Estimates, from a fitted model

For each compound: ML-estimated band gap E_g [eV]; ML-estimated bulk modulus B [gigapascals]; ML-estimated electronic dielectric constant
Sn2PdCl6 = 2.4 18 4.23
cesium erbium nickel selenide CsErNiSe$_3$ = 1.0 29 5.9
Li$_{0.1}$K$_{0.9}$NiP$_3$O$_9$ = 5.1 41 2.40
TeGe$_2$ = 0.56 36 18.6
ZnSiB$_2$ = 1.3 130 11.9
Ca$_2$PbO$_{3.8}$S$_{0.2}$ = 3.6 73 3.95
Mg$_3$Ti$_2$Si$_6$Ag$_{12}$Se$_{24}$ = 1.6 48 7.1
Cu8SiTe1.2Se4.8 = 1.2 74 9.5